A fitted model's guesses for materials that may not exist (not first-principles results)

According to an ML model of the study of adsorption in HSE06+D4 (starting from r²SCAN+rVV10's structures), NbB2Ru(0001) in No. 166 has an adsorption energy of S by HSE06+D4 of -1.74 eV.